Values estimated by a neural network for materials that may not exist (not first-principles results):

We ran ML-r2SCAN+rVV10 on Ba8Ag3Pt (R-3m) and found that its rms electron group velocity at E_F is 3.35 ×10⁵ m/s.
When Hf8Au3 (R-3) is calculated with ML-r²SCAN, the rms electron group velocity at E_F is 2.38 ×10⁵ m/s.
We ran ML-r²SCAN on V5CrNiPdPt12 (R3m) and found that its rms electron group velocity at E_F is 2.26 ×10⁵ m/s.
We ran ML-r²SCAN on FeRb6O8 (Fm-3m) and found that its rms electron group velocity at E_F is 0.85 ×10⁵ m/s.
When ZrIn3 (I4/mmm) is calculated with ML-r²SCAN, the rms electron group velocity at E_F is 7.40 ×10⁵ m/s.
When BaAuIn (P63mc) is calculated with ML-r²SCAN, the rms electron group velocity at E_F is 4.44 ×10⁵ m/s.
When TaIn4Ga5Rh4Au4 (P4/mmm) is calculated with ML-r²SCAN, the rms electron group velocity at E_F is 6.18 ×10⁵ m/s.
When Nb2MoPt (P4/mmm) is calculated with ML-r²SCAN, the rms electron group velocity at E_F is 4.62 ×10⁵ m/s.
We ran ML-r²SCAN on ZrRh3Au2 (P-3m1) and found that its rms electron group velocity at E_F is 3.92 ×10⁵ m/s.
We ran ML-r²SCAN on Y4CuGaO (Cmcm) and found that its rms electron group velocity at E_F is 2.62 ×10⁵ m/s.
We ran ML-r²SCAN on Ca6InSi2 (Immm) and found that its rms electron group velocity at E_F is 2.94 ×10⁵ m/s.
We ran ML-r²SCAN on MnPd3Pt2 (Cmmm) and found that its rms electron group velocity at E_F is 3.75 ×10⁵ m/s.
We ran ML-r2SCAN+rVV10 on SrPdSn (P4/nmm) and found that its rms electron group velocity at E_F is 5.68 ×10⁵ m/s.
When KSrGa2Al2 (P4mm) is calculated with ML-r²SCAN, the rms electron group velocity at E_F is 6.99 ×10⁵ m/s.
When Sr5Ac3PN7 (P21/m) is calculated with ML-r²SCAN, the rms electron group velocity at E_F is 2.22 ×10⁵ m/s.
We ran ML-r²SCAN on LaGa3 (I41/amd) and found that its rms electron group velocity at E_F is 5.99 ×10⁵ m/s.